# Output of a DFT surrogate for real and hypothetical materials (not calculations)

Q: What does ML-r2SCAN+rVV10 give for GeTaO3(AsO4) (space group C2)?
A: The shear modulus is 51 GPa.